Machine-learning estimates, not calculations

At the surrogate r2SCAN+rVV10 level, the Hf-ended SrHfO3(010) (orthorhombic perovskite structure)/Pd(001) interface (remark: this method failed a lab check: a work of adhesion's change between two substrates) shows a work of interfacial separation per unit area of 1.49 J m-2.

According to surrogate r2SCAN+rVV10, Fm-3m HfN(100) on P4/nmm BiOI(001) (remark: this method failed a lab check: work of separation) has an interface separation energy of 0.82 J m-2.

At the surrogate r2SCAN+rVV10 level, cubic Si(111)/rhombohedral KLaS2(10-11) shows an interface separation energy of 1.19 J m-2.

At the surrogate r2SCAN+rVV10 level, tetragonal Nb5Se4(110)/cubic La(111) shows an interface separation energy of 1.91 J m-2.

At the surrogate r2SCAN+rVV10 level, tetragonal TaP(103)/orthorhombic Ca2Ge(001) (remark: this method failed a lab check: work of separation) shows an interface separation energy of 1.84 J m-2.

According to surrogate r2SCAN+rVV10, orthorhombic Ag3PS4(010)/fluorite CaF2(111) has an interface separation energy of 0.34 J m-2.

According to surrogate r2SCAN+rVV10, SiC(110) (F-43m)/hexagonal SrAgP(0001) has an interface separation energy of 1.21 J m-2.

According to surrogate r2SCAN+rVV10, hexagonal Mo2GaC(10-10)/cubic HfN(100) has an interface separation energy of 3.08 J m-2.

At the surrogate r2SCAN+rVV10 level, trigonal SiO2(10-10)/monoclinic Nb2O5(100) shows an interface separation energy of 3.32 J m-2.

According to surrogate r2SCAN+rVV10, α-MoB(001)/orthorhombic CoB(001) has an interface separation energy of 4.78 J m-2.

At the surrogate r2SCAN+rVV10 level, cubic ZrRh3(111)/hexagonal Zr(0001) shows an interface separation energy of 4.91 J m-2.

According to surrogate r2SCAN+rVV10, Cmcm ZrGe2(010) on R-3c LaAlO3(0001) (remark: this method failed a lab check: work of separation) has an interface separation energy of 1.07 J m-2.

At the surrogate r2SCAN+rVV10 level, hexagonal Ti5Si3(0001)/A15 Nb3Au(111) shows an interface separation energy of 4.55 J m-2.

At the surrogate r2SCAN+rVV10 level, Pmmn TaNi3(001) on Pm-3m Ca3BiN(110) (remark: this method failed a lab check: work of separation) shows an interface separation energy of 1.49 J m-2.

According to surrogate r2SCAN+rVV10, cubic LaB6(111)/monoclinic Ni3Sn4(100) has an interface separation energy of 2.03 J m-2.

According to surrogate r2SCAN+rVV10, cubic BaNbO3(100)/tetragonal BaNb4O6(001) has an interface separation energy of 2.98 J m-2.